| Crystal | Symmetry | Method | Result |
|---|---|---|---|
| CoPt2Zn | I-4m2 | ML-r2SCAN | modulus of elasticity in tension 197 GPa |
| SrAgTeF | P4/nmm | ML-r2SCAN | elastic stiffness constant C11 96 GPa |